README: all listed values are machine-learned estimates of what the stated method would give and should not be cited as calculations or measurements. Some random noise has been added.

We consider the V(110)/K-terminated cubic perovskite-type KMgF3(001) boundary decorated with Cl at a coverage of 1/2 ML (remark: this method failed a lab check: a work of adhesion's change between two substrates), for which the ML-predicted r2SCAN+rVV10 relaxed work of separation (impurity left on the energetically preferred surface) is about 0.4 J/m^2.
Within the ML-predicted r2SCAN+rVV10 approximation, the work of adhesion (energy per area to part the interface into relaxed surfaces, leaving the impurity where the energy is lower) for rock salt-type HfN(001) coated with Sn(100), with N at 8.9 atoms per nm² at the boundary (remark: this method has passed no lab check, and failed one on pairs that react) takes the value 1.8 J/m^2.
The value we adopt for the ML-predicted r2SCAN impurity-modified work of separation of the Re(0001)/wurtzite-type ZnO(10-10) interface with S at 7.0 atoms per nm² (remark: not checked against measurements) is 0.25 J/m^2.
With the ML-predicted r2SCAN functional, the relaxed work of adhesion for the Mg(0001)-on-B-terminated aluminium diboride-type ScB2(11-21) interface carrying 4.8 atoms/nm² of H (remark: not checked against measurements) works out to 1.7 J/m^2.
